Estimates, from a fitted model

For each compound: ML-estimated bandgap [electron-volts]; ML-estimated bulk modulus [GPa]; ML-estimated enthalpy of formation [eV atom⁻¹]
In0.94Ni0.06TaO4 (P2/c): 4.6 200 -2.6
K2Mg0.6Zn0.4SiTe4: 1.9 19.8 -0.8
Na19Hg7Se19H19C4N4 (Cmcm): 2.1 18.7 -0.47
CuGa0.6In0.4Se2: 1.3 61 -0.55
Ho3Ag0.02Cu0.98GeS7: 2.5 76 -1.6
Zn0.1Hg0.9Se: 0.51 55 -0.27
BaOSeY: 1.8 66 -2.7
AsKS5Ti: 1.5 22.8 -0.9
GeO3Y: 4.9 135 -2.9
Br2IK2Na: 5.9 15.6 -1.8
Cs2H4HgS2Se2: 2.5 13.8 -0.57
GaAl3As0.2P3.8: 2.4 87 -0.70
ClH4LiO2: 7.1 20.9 -1.3
GeHgO4Sr: 3.3 87 -2.0
Nd2Nb4SiO15: 3.9 147 -3.2
NiSe0.27S0.73: 0.09 109 -0.46
Sr2ZnCo2(SO)2: 1.4 77 -1.7
CsInO6Si2: 5.1 77 -2.7
Ba3InS6Y: 2.9 50 -2.1
Rb4Co3Pd3S8: 1.2 26.1 -0.8
LuScFe2S6: 0.74 68 -1.4
Co2O13Se3V2: 2.1 52 -1.5
GeP4SnZn2: 1.8 76 -0.29
Ba3TmLa3O9: 4.9 100 -3.5